Machine-learning estimates, not calculations

ML-estimated HSE06 gives the Re_Sr-V_O pair in tetragonal SrTiO3 (remark: shallow levels aren't counted) a transition level above valence band (+4/+3) of 2.56 eV.

ML-predicted HSE06 gives the nearest-neighbour configuration of N substituting for S and substitutional Mn on the W site in bulk 2H-WS2 (remark: shallow levels aren't counted) a 0/-2 ionization level above the VBM of 1.26 eV.

ML-estimated HSE06 predicts that one Na atom in place of a host Si atom with Re substituting for Si as its nearest neighbour in α-quartz SiO2 (remark: shallow levels aren't counted) has a position of the +2/+1 level above the VBM of 1.27 eV.

estimated HSE06 gives the F_O-N_i pair in rutile GeO2 (remark: shallow levels aren't counted) an energy of the +3/+2 transition above the valence band top of 0.64 eV.

ML-estimated HSE06 gives a complex of As in place of one Hf atom and Cu at a Zr site in Hf0.5Zr0.5O2 in hafnia's polar orthorhombic form, with Hf and Zr in alternate (001) planes (remark: shallow levels aren't counted) a transition level above valence band (0/-1) of 1.68 eV.

ML-HSE06 predicts that the nearest-neighbour pair of the Na interstitial and one Y atom in place of a host Ce atom in fluorite CeO2 (remark: shallow levels aren't counted) has a transition level above valence band (+1/0) of 0.61 eV.

ML-predicted HSE06 predicts that the first-neighbour pair formed by Cd occupying one Al site and Li occupying one Al site in w-AlN (remark: shallow levels aren't counted) has a transition level above valence band (-2/-3) of 2.66 eV.

surrogate HSE06 gives the nearest-neighbour configuration of Pt on the Si sublattice and Lu occupying one Si site in diamond cubic Si (remark: shallow levels aren't counted) a E(0/-1) − E_VBM of 0.83 eV.

ML-predicted HSE06 gives a complex of Au on the Si site and interstitial C in 4H-SiC (remark: shallow levels aren't counted) a position of the 0/-1 level above the VBM of 1.67 eV.

ML-estimated HSE06 predicts that a complex of molybdenum replacing a gallium atom and a Zr_Ga substitution in β-Ga2O3 (remark: shallow levels aren't counted) has a location of ε(+2/+1) above the valence band edge of 2.76 eV.

estimated HSE06 gives Zr at a site normally held by Ti paired with the Al-on-Ti substitution at nearest-neighbour distance in rutile TiO2 (remark: shallow levels aren't counted) a ε(+1/0) referenced to the valence band edge of 0.35 eV.

ML-HSE06 predicts that a complex of substitutional Li on the Mo sublattice and W on the Mo site in molybdenite (MoS2) (space group P63/mmc) (remark: shallow levels aren't counted) has a (0/-1) level measured from the valence band maximum of 0.25 eV.

ML-HSE06 predicts that lanthanum at an aluminum site next to a tungsten atom occupying an aluminum site in α-Al2O3 (remark: shallow levels aren't counted) has a ε(+2/+1) − E_V of 3.47 eV.

estimated HSE06 gives Si at a C site beside Bi replacing a C atom in diamond (remark: shallow levels aren't counted) a transition level above valence band (0/-1) of 3.56 eV.

ML-estimated HSE06 predicts that Ba substituting for Zr next to interstitial Co in monoclinic ZrO2 (remark: shallow levels aren't counted) has a +3/+2 thermodynamic level (from VBM) of 0.96 eV.

ML-predicted HSE06 gives Cu at an interstitial site directly beside P at a site normally held by Hf in monoclinic HfO2 (remark: shallow levels aren't counted) a thermodynamic charge transition level (+2/0) from the valence band of 3.59 eV.

surrogate HSE06 gives the B_N-Ba_B pair in hexagonal BN (remark: shallow levels aren't counted) a ε(-2/-3) − E_V of 5.09 eV.

ML-HSE06 predicts that a nearest-neighbor pair of titanium in place of one silicon atom and a Sr_Si substitution in beta-Si3N4 (space group P63/m) (remark: shallow levels aren't counted) has a ε(0/-1) − E_V of 1.74 eV.

ML-estimated HSE06 predicts that Cu on La's site next to F on O's site in rhombohedral LaAlO3 (space group R-3c) (remark: shallow levels aren't counted) has a thermodynamic 0/-1 level above the valence band of 1.56 eV.

surrogate HSE06 gives nitrogen substituting for oxygen paired with substitutional zinc on the gallium sublattice in crystalline InGaZnO4, with Ga and Zn ordered in rows (remark: shallow levels aren't counted) an energy of the -1/-2 transition above the valence band top of 2.81 eV.

surrogate HSE06 gives a Be_i interstitial beside Se in place of one N atom in wurtzite GaN (remark: shallow levels aren't counted) a transition level above valence band (+3/+1) of 2.83 eV.

estimated HSE06 gives Si at an O site next to Zn substituting for La in hexagonal La2O3 (remark: shallow levels aren't counted) a ε(+3/+1) above the valence band maximum of 2.98 eV.

surrogate HSE06 gives a missing Zn atom beside a Hf_Zn substitution in wurtzite ZnO (space group P63mc) (remark: shallow levels aren't counted) a location of ε(+1/0) above the valence band edge of 0.4 eV.

ML-estimated HSE06 gives a single Ga atom replacing Sn adjacent to Hf occupying one Sn site in rutile SnO2 (space group P42/mnm) (remark: shallow levels aren't counted) a ε(+1/0) referenced to the valence band edge of 0.38 eV.